| formula | space group | case | method | remark | result |
|---|---|---|---|---|---|
| non-crystalline SnO$_{2}$-Al$_{2}$O$_{3}$-Na$_{2}$O (molar ratio 67.5:17.2:15.2) | - | - | ML-r²SCAN with HSE06's shift | a learned potential made the glass; this method failed a lab check | predicted Tauc gap 2.99 eV |
| orthorhombic Ba$_{10}$Be$_{3}$Zn$_{2}$P$_{10}$ | #72 | - | ML-r²SCAN+rVV10 | without LO-TO splitting | highest zone-center phonon 533 cm⁻¹ |
| P-3m1 Ni2In3(0001) on F-43m InP(110) | - | - | ML-r²SCAN+rVV10 | this method failed a lab check | work of separation 1.22 J/m² |
| PbHf$_{0.5}$Ti$_{0.5}$O$_{3}$/KNbO$_{3}$ interface (substrate: Ba$_{0.5}$Pb$_{0.5}$SnO$_{3}$(001)) | - | - | an ML model of a dielectric-dependent hybrid+SOC | this method failed a lab check | hole barrier from the first layer into the second 0.53 eV |
| orthorhombic InYCuSe$_{3}$ | #63 | copper antisite on the yttrium site, in the growth environment that most promotes this defect | ML-r²SCAN+rVV10 with HSE06 band edges | further charges may be stable | formation energy with Fermi level in mid gap 0.69 eV |
| orthorhombic Ag$_{2}$CdSiO$_{4}$ | #60 | - | ML-HSE06 | - | predicted band gap 1.93 eV |
| HfGe$_{2}$/BAs(001) | - | - | ML-r²SCAN with HSE06 band edges | this method failed a lab check | electron barrier 1.19 eV |
| (0001)-oriented trigonal Ni$_{2}$MgO$_{3}$ surface | #164 | from the bulk band edges | ML-HSE06 | - | ionization energy 5.43 eV |
| (31-2)-oriented monoclinic Ti$_{5}$Co$_{7}$Ni$_{3}$Pt$_{3}$ surface | #12 | - | ML-r²SCAN | - | surface energy 2.29 J/m² |
| amorphous Zr$_{0.7}$Ti$_{0.3}$O$_{2}$/Si stack | - | - | ML-r²SCAN with hybrid band edges | a learned potential made the glass; this method failed a lab check | electron barrier 0.65 eV |
| AlGaSb (25% Al)/AlAsSb (50% Sb) interface (substrate: InP(001)) | - | - | ML-HSE06+SOC | this method failed a lab check | electron barrier from the first layer into the second -0.10 eV |
| rhombohedral Sr$_{3}$MoO$_{6}$ | #148 | substitutional sodium on the strontium site | an ML model of the study of a defect (r²SCAN, against HSE06's band edges, with one trapped carrier's self-interaction removed) | further charges may be stable | defect's formation energy in mid-gap, under the growth that favours it 0.88 eV |
| hexagonal LaY$_{5}$Al$_{3}$ | #193 | - | ML-r²SCAN | - | predicted band gap 0.00 eV |
| cubic Ag$_{3}$VO$_{4}$ | #218 | - | ML-HSE06 | - | electronic permittivity 4.52 |
| film of cubic NaCl(100) on fcc Au(100) | - | - | ML-r²SCAN+rVV10 | this method failed a lab check | work of separation 0.49 J/m² |
| tetragonal EuYZr$_{3}$Os$_{2}$SnS | #129 | - | ML-r²SCAN | - | bulk modulus 105 GPa |
| monoclinic CaAl$_{2}$O$_{4}$ | #11 | substitutional germanium on the aluminum site, in the growth environment that most promotes this defect | ML-r²SCAN with HSE06 band edges | further charges may be stable | formation energy with Fermi level in mid gap 1.07 eV |
| β-Al$_{0.5}$In$_{0.25}$Ga$_{1.25}$O$_{3}$/β-Al$_{1.25}$In$_{0.5}$Ga$_{0.25}$O$_{3}$ interface (substrate: β-AlGaO$_{3}$(001)) | - | - | an ML model of a dielectric-dependent hybrid+SOC | this method failed a lab check | hole barrier from the first layer into the second 0.13 eV |
| triclinic FePa(PO$_{4}$)$_{2}$ | #2 | - | ML-HSE06 | - | electronic permittivity 3.22 |
| non-crystalline TeO$_{2}$-SiO$_{2}$ (29 mol% SiO$_{2}$, balance TeO$_{2}$) | - | - | ML-r²SCAN+rVV10 | a learned potential made the glass | Young's modulus 49.7 GPa |
| largely disordered HfRu on amorphous ZrO$_{2}$, interfacial oxygen 4.5 nm⁻² | - | - | ML-r²SCAN | a learned potential made the glass; this method failed a lab check | effective work function 3.76 eV |
| amorphous Ag37S35Te28 | - | - | ML-r²SCAN+rVV10 | a learned potential made the glass | density 6.10 g/cm³ |
| Pmc21 AlInN2(100) [wurtzite (11-20)] on P63mc CdS(11-20) | - | - | ML-r²SCAN+rVV10 | this method failed a lab check | work of separation 1.23 J/m² |
| non-crystalline BaO-HfO$_{2}$-PbO (molar ratio 56:27:17) | - | - | ML-r²SCAN | a learned potential made the glass | static dielectric constant 16.2 |